Ca₈CdSb₃As₂N [Cmc2₁]; ML-r2SCAN and r2SCAN+rVV10; max. polar LO freq. 429 cm⁻¹
TaS₄ [C2/c]; ML-r2SCAN and r2SCAN+rVV10; max. polar LO freq. 509 cm⁻¹
Mn2CrV3(PO4)6 [P1]; ML-r2SCAN+U and HSE06; max. polar LO freq. 1262 cm⁻¹
BaMg₃O₄ [P2₁/m]; ML-DFT-r2SCAN; max. polar LO freq. 682 cm⁻¹
SrMg₁₀Al₂Si₂P₁₂ [C2/m]; ML-DFT-r2SCAN; max. polar LO freq. 524 cm⁻¹
K2Al2O(PO4)2 [P-1]; ML-DFT-r2SCAN; max. polar LO freq. 1259 cm⁻¹
CsH [Fm-3m]; ML-DFT-r2SCAN; max. polar LO freq. 698 cm⁻¹
BeSiN₂ [I4̄2d]; ML-DFT-r2SCAN; max. polar LO freq. 1060 cm⁻¹
Cd3Si4As5P3 [P212121]; ML-r2SCAN+rVV10 and r2SCAN; max. polar LO freq. 478 cm⁻¹
ZnGe4N6 [Pnma]; ML-r2SCAN+rVV10 and r2SCAN; max. polar LO freq. 912 cm⁻¹
Hf₂TiZn₆O₁₂ [P4₂nm]; ML-DFT-r2SCAN; max. polar LO freq. 770 cm⁻¹
Cu₂CdSiSe₄ [P3̄]; ML-DFT-r2SCAN; max. polar LO freq. 429 cm⁻¹